| Crystal | Theory | Remark | Schottky barrier Φ$_{n}$ [eV] |
|---|---|---|---|
| hexagonal NbSe$_{2}$(0001)/cubic NaCl(110) interface, coincidence cell 3 | ML-r2SCAN+rVV10 with HSE06 band edges | this method failed a lab check | 4.70 |